A fitted model's guesses for materials that may not exist:

| crystal | method | remark | work of adhesion Wad (at most 2γ_metal) [J/m2] |
|---|---|---|---|
| Sr-ended SrMoO₃ (001)–V (110) interface | ML-r²SCAN+rVV10 | this method failed a lab check | 1.70 |